Predictions of a model fitted to DFT for materials that may not exist (not first-principles results).

- Mg$_8$AuZn$_2$ (P3m1): ML-r2SCAN negative ratio of transverse to axial strain 0.276
- Ta$_5$Mn$_4$Co (P4/mmm): ML-r2SCAN reflectivity at the dip 53.9 %
- ordered AuSb$_{0.5}$As$_{0.5}$ (R$\bar{3}$m): ML-r2SCAN ρλ product along the best axis 8.4 ×10⁻¹⁶ Ω m²
- ordered HgSe$_{0.5}$S$_{0.5}$ (P$\bar{4}$m2): ML-r2SCAN+rVV10 imaginary part of the interband dielectric function at 1.5 eV 3.86